{"formula": "Si4C4HF", "sg": "P3m1", "xc": "ML-r²SCAN", "estimated band gap [eV]": 2.24}
{"formula": "W4Pt5Cu", "sg": "P4/mmm", "case": "(100) surface", "xc": "ML-RPBE", "adsorption energy of H by RPBE [eV]": -0.59}
{"formula": "Cu2InGaSe4", "sg": "I-4", "xc": "ML-r²SCAN", "electronic permittivity": 10.3}
{"formula": "a-Si–Sb–Se–S (4 at.% Si, 20 at.% Sb, 70 at.% Se and 6 at.% S)", "xc": "ML-HSE", "remark": "a learned potential made the glass", "estimated gap without tail states [eV]": 1.64}
{"formula": "Ag1 As2 Rb5", "sg": "R-3m, no. 166", "xc": "ML-r2SCAN+rVV10", "hole mass [m_e]": 2.46}
{"formula": "potassium metagermanate", "sg": "Cmcm, no. 63", "case": "neutral oxygen monovacancy, in the oxygen-rich limit", "xc": "ML-r²SCAN", "formation energy [eV]": 3.76}
{"formula": "titanium aluminide (101) in contact with lithium tantalate (10−10)", "xc": "ML-r2SCAN+rVV10 with HSE06 band edges", "electron barrier [eV]": 0.77}
{"formula": "amorphous Si80Na20 oxynitride with 38% N", "xc": "ML-r²SCAN", "remark": "a learned potential made the glass", "static dielectric constant": 6.41}
{"formula": "Hf1 O24 Sr8 Ti7", "sg": "I4mm, no. 107", "case": "hafnium–titanium anti-site defect pair, charge: 0", "xc": "ML-r²SCAN", "energy to exchange two nearby atoms [eV]": -0.08}
{"formula": "amorphous SiO2/HfO2 with an oxide layer of 75% Sr and 25% Y", "xc": "ML-r²SCAN", "remark": "a learned potential made the glass; this method failed a lab check; the HfO2 is largely crystalline", "threshold shift [V]": -1.012}
{"formula": "Bi1 Pd5 Si1", "sg": "P4/mmm, no. 123", "xc": "ML-r²SCAN", "shear modulus [GPa]": 42.3}
{"formula": "(102)-oriented Nd1 Pt1 Sb2 surface", "sg": "P4/nmm, no. 129", "xc": "ML-r²SCAN", "surface energy [J/m²]": 0.76}
{"formula": "Ge0.90625Sn0.09375/Zn0.125Cd0.5Mg0.375S on ZnSe(001)", "xc": "ML-HSE06 with spin–orbit coupling", "remark": "this method failed a lab check", "electron barrier from the first layer into the second [eV]": -0.01}
{"formula": "Ge1 O4 Sn2", "sg": "P2_1, no. 4", "xc": "ML-r²SCAN", "remark": "without LO-TO splitting", "highest zone-center phonon frequency [cm⁻¹]": 768}
{"formula": "H12 N2 O2 S1 Si6", "sg": "P-1, no. 2", "xc": "ML-HSE", "estimated band gap [eV]": 5.57}
{"formula": "orthorhombic silicon disulfide (010) with an orthorhombic ScAlN2 (110) [wurtzite (10-10)] overlayer", "xc": "ML-r2SCAN+rVV10", "remark": "this method failed a lab check", "work of separation [J/m²]": 0.40}
{"formula": "In2 Mo1 O6", "sg": "P321, no. 150", "xc": "ML-r²SCAN", "electronic permittivity": 5.38}
{"formula": "As1 Ca4 Cl5", "sg": "Cmmm, no. 65", "xc": "ML-r2SCAN, without spin-orbit coupling, averaged at 300 K, over all directions", "mean hole mass [mₑ]": 0.79}
{"formula": "Ho1 Na1 O6 Ti2", "sg": "P2_1/m, no. 11", "case": "neutral oxygen monovacancy, in the oxygen-rich limit", "xc": "ML-r²SCAN", "formation energy [eV]": 5.63}
{"formula": "GaAs1−xPx (x = 0.375)/aluminum phosphide, strained to GaAs (001)", "xc": "ML-HSE06 with spin–orbit coupling", "remark": "this method failed a lab check", "hole barrier from the first layer into the second [eV]": 0.81}
{"formula": "amorphous Ti–Bi alloy (65 at.% Ti and 35 at.% Bi)", "xc": "ML-r2SCAN+rVV10", "remark": "a learned potential made the glass", "Young's modulus [GPa]": 65}
{"formula": "lithium zinc bromide", "sg": "Pnma, no. 62", "case": "T = 300 K", "xc": "ML-r²SCAN", "isotopically pure lattice thermal conductivity [W/(m K)]": 0.75}
{"formula": "Al2 Be3 P8 Zn1", "sg": "C2, no. 5", "xc": "ML-HSE", "electronic permittivity": 8.4}
{"formula": "amorphous Ge34Sb19Te30Se17", "xc": "ML-r2SCAN with HSE06's shift", "remark": "a learned potential made the glass; this method failed a lab check", "estimated Tauc gap [eV]": 0.50}